Estimated by a model fitted to DFT

At the ML-predicted r2SCAN+rVV10 level, TiSb2(110) [I4/mcm] deposited on SrTl(111) [Pm-3m] shows a work of interfacial separation of 1.7 J/m^2.
At the ML-predicted r2SCAN+rVV10 level, NiAl(110) [Pm-3m] deposited on CoPt(101) [P4/mmm] shows a work of interfacial separation of 3.9 J/m^2.
According to ML-predicted r2SCAN+rVV10, BaNb4O6(001) [P4/mmm] deposited on Tm(0001) [P63/mmc] has a work of interfacial separation of 2.9 J/m^2.
According to ML-predicted r2SCAN+rVV10, the AgMg(110)/TiB(101) interface (remark: this method has passed no lab check, and failed one on pairs that react) has a work of separation (WoS) of 2.7 J/m^2.